Machine-learning estimates, not calculations

| compound | symmetry | case | theory | result |
|---|---|---|---|---|
| tungstenite (S2W) | P63/mmc, #194 | Fe-Al pair (Fe_i–Al_W) | surrogate HSE | complex binding energy for Al_W^-2 + Fe_i^+1 ⇌ (Al_W–Fe_i)^-1 (positive = bound) 2.39 eV |
| α-quartz O2Si | - | K-Sc pair (K_i–Sc_Si) | surrogate HSE | complex binding energy for Sc_Si^-1 + K_i^-1 ⇌ (Sc_Si–K_i)^-2 (positive = bound) -0.11 eV |
| monoclinic HfO2 | - | H-Cr pair (H_i–Cr_i) | ML-estimated HSE | complex binding energy for E_F = E_v + E_g/2 (positive = bound) -0.1 eV |
| monoclinic ordered Hf0.5Zr0.5O2 | Pc, #7 | Zn-As pair (Zn_Zr–As_Hf), ordered alloy phase | ML-HSE | complex binding energy for Fermi level at the host's own trapped hole's level (positive = bound) 0.46 eV |
| tetragonal HfO4Si | I41/amd, #141 | Cu-Ni pair (Cu_i–Ni_Si) | ML-estimated HSE | complex binding energy for Ni_Si^0 + Cu_i^+2 ⇌ (Ni_Si–Cu_i)^+2 (positive = bound) 0.73 eV |
| 4H-CSi | - | Cr-Be pair (Cr_i–Be_Si) | surrogate HSE | complex binding energy for Be_Si^-1 + Cr_i^+2 ⇌ (Be_Si–Cr_i)^+1 (positive = bound) 2.72 eV |
| cubic diamond (C) | - | N-Li pair (N_i–Li_i) | ML-HSE | complex binding energy for neutral defects (positive = bound) 4.91 eV |
| zinc-blende InP | F-43m | Se on P's site next to interstitial Fe | ML-predicted HSE | complex binding energy for Se_P^+1 + Fe_i^+1 ⇌ (Se_P–Fe_i)^+2 (positive = bound) -0.36 eV |